formula	space group	functional	result
Li2CdI4	I-42m	ML-r2SCAN and r2SCAN+rVV10	static dielectric constant ε0 5.52
C5H6Cl2HgI2N2	P-1	ML-r2SCAN+rVV10	effective mass of holes 3.4 mₑ